Ba5Pd2Zn5 [C2/m]; ML-r²SCAN; Fermi-level density of states: 0.677 per eV per atom
tetragonal Mo<sub>2</sub>AlSi<sub>3</sub> [No. 99]; ML-r²SCAN; largest atom-resolved magnetic moment: 0.252 Bohr magnetons
Ir4Fe3Si [Ibam]; ML-r²SCAN; absorptance averaged over the solar spectrum in the opaque limit: 40.6 %
MoWN4O14 [P-1]; ML-r²SCAN+rVV10 shifted to the HSE06 gap; long-wavelength refractive index: 1.94
orthorhombic Li<sub>3</sub>PaTe<sub>4</sub> [No. 65]; ML-r²SCAN+rVV10 shifted to the HSE06 gap; direct absorption edge (α = 10 μm⁻¹): 1.96 eV
orthorhombic Na<sub>5</sub>AgO<sub>4</sub> [No. 70]; ML-DD-r²SCANH with spin-orbit coupling; lowest direct band-to-band transition energy minus band gap in DD-r2SCANH: 0.044 eV
rhombohedral VIr<sub>4</sub> [No. 166]; ML-r²SCAN; smallest intraband plasma frequency: 4.96 eV
rhombohedral KGdO<sub>2</sub> [No. 166], at 300 K; ML-r²SCAN; 100 × τ<sub>4ph</sub>⁻¹/τ<sub>total</sub>⁻¹ for heat-carrying modes: 10.9